Estimates for ideal, clean interfaces

Task: estimate the surrogate r2SCAN+rVV10 result for Im-3m Cr(100) on Fm-3m LaH2(111).
Answer: work of separation 1.37 J/m²

Task: estimate the surrogate r2SCAN+rVV10 result for P-3m1 TiTe2(0001) on C2/m Ni3Sn4(001).
Answer: work of separation 0.79 J/m²

Task: estimate the surrogate r2SCAN+rVV10 result for cubic MgAu(110) on a hexagonal Pd$_{2}$Si(10$\bar{1}$0) substrate.
Answer: work of separation 2.42 J/m²

Q: What does surrogate r2SCAN+rVV10 give for rhombohedral InSe(0001) on a L-Mg$_{2}$NF(001) substrate?
A: The work of separation is 0.36 J/m².